# Properties predicted by machine learning for known or invented materials (not first-principles results)

ML-DFT (r2SCAN) predicts that CaCoIn5 in P4/mmm has a bulk modulus B of 57 GPa. ML-DFT (r2SCAN) gives Ti2N3Si in P63/mmc a bulk modulus B of 253 GPa. ML-r²SCAN+rVV10 predicts that RbCa3AgSn2Te in Cm has a bulk modulus B of 30 GPa. ML-DFT (r2SCAN) gives PrMgScSi2 in P4/mbm a bulk modulus B of 82 GPa.